Neural-network predictions for known or invented materials.

ML-DFT-PBEsol run on Mn3CrSe8 [C2] finished: bulk modulus = 38 GPa
ML-DFT-r2SCAN run on Ta3Pd [Pm-3n] finished: bulk modulus = 223 GPa
ML-DFT-r2SCAN run on La8Pd7GeC8 [Cm] finished: bulk modulus = 88 GPa
ML-DFT-r2SCAN run on Sr2Mg2GeSn [P4mm] finished: bulk modulus = 40 GPa
ML-DFT-PBEsol run on Ti2PC [P63/mmc] finished: bulk modulus = 196 GPa
ML-r²SCAN+rVV10 run on AcCo2BiO6 [P23] finished: bulk modulus = 132 GPa
ML-DFT-r2SCAN run on Ac2AuGa3 [P6/mmm] finished: bulk modulus = 67 GPa
ML-DFT-r2SCAN run on DyMgSn [P6/mmm] finished: bulk modulus = 62 GPa
ML-DFT-r2SCAN run on Cs4Hg3ZnIn2Ga2Te12 [C2/c] finished: bulk modulus = 20 GPa
ML-DFT-r2SCAN run on Fe3Zn3P4 [Im-3m] finished: bulk modulus = 110 GPa
ML-DFT-r2SCAN run on K2TaO3 [Immm] finished: bulk modulus = 67 GPa
ML-DFT-r2SCAN run on Ba3Mg3N4 [Ia-3] finished: bulk modulus = 70 GPa
ML-DFT-r2SCAN run on LaBiMgGeO6 [P2_1] finished: bulk modulus = 155 GPa
ML-DFT-r2SCAN run on Ru2Sn3 [I-42m] finished: bulk modulus = 138 GPa
ML-DFT-PBEsol run on Pd11Sb [P-3m1] finished: bulk modulus = 193 GPa
ML-r²SCAN+rVV10 run on La9Rh2Te7 [Immm] finished: bulk modulus = 56 GPa
ML-r²SCAN+U run on Tb2Cu2O5 [Pm] finished: bulk modulus = 135 GPa
ML-r²SCAN+rVV10 run on Ca4Y4Zr3Zn2Co3 [Cmmm] finished: bulk modulus = 44 GPa
ML-DFT-r2SCAN run on NbCrB6 [Im-3m] finished: bulk modulus = 259 GPa
ML-DFT-PBEsol run on Sr3Ir3Au2O10 [P3_121] finished: bulk modulus = 114 GPa
ML-DFT-r2SCAN run on Zn15Ti16VO48 [P1] finished: bulk modulus = 165 GPa
ML-DFT-r2SCAN run on Mn4IrSnC2 [P-6m2] finished: bulk modulus = 159 GPa
ML-DFT-r2SCAN run on Al6Ru5Sn [Pm] finished: bulk modulus = 183 GPa
ML-DFT-r2SCAN run on La2InAlCo [P4/mmm] finished: bulk modulus = 62 GPa
ML-DFT-r2SCAN run on NbZn6Re6Au3N6 [P6_3/mcm] finished: bulk modulus = 222 GPa
ML-DFT-r2SCAN run on MoNi6Cu [P4/mmm] finished: bulk modulus = 228 GPa
ML-r²SCAN+rVV10 run on HgCaPd4Te12 [P-1] finished: bulk modulus = 44 GPa
ML-DFT-r2SCAN run on Ti2MnZr2 [I4/mmm] finished: bulk modulus = 92 GPa
ML-DFT-r2SCAN run on BaLa2S4 [P2/m] finished: bulk modulus = 46 GPa
ML-r²SCAN+rVV10 run on K3Mn2Ge2B3S12 [P21/m] finished: bulk modulus = 26 GPa
ML-DFT-r2SCAN run on Ba4SnGe3 [Pmm2] finished: bulk modulus = 31 GPa
ML-r²SCAN+rVV10 run on LiNi4Zn4InGe2 [Imma] finished: bulk modulus = 125 GPa